Calculated results with some random noise added

H in interstitial configuration in the -1 charge state in zinc-blende GaSb was studied in approximate r2SCAN, where its migration energy (in all three dimensions) equals 1.6 eV.
Vacancy-mediated gold diffusion in Ti [P63/mmc] (hcp, on Ti's site, paired with a vacancy of Ti) was studied in approximate r2SCAN, where its hopping barrier for long-range diffusion (within the (0 0 1) plane) equals 0.94 eV.
Pd on interstitial sites with charge 0 in Cu2O [Pn-3m] (cuprite) was studied in approximate HSE06, where its migration barrier (in all three dimensions) equals 0.46 eV.
Within approximate HSE06, As migration by the interstitial mechanism in LaAlO3 [R-3c] (rhombohedral, charge +3) (remark: At the highest saddle the closed shell isn't the lowest electronic state) is found to have an activation energy for migration (in all three dimensions) of 1.69 eV.